film of NbP(103) on CdTe(110) by ML-r2SCAN+rVV10 (remark: this method failed a lab check) -> interfacial work of separation 0.74 J m-2
film of Ta(110) on PbTe(110) by ML-r2SCAN+rVV10 (remark: this method failed a lab check) -> interfacial work of separation 2.28 J m-2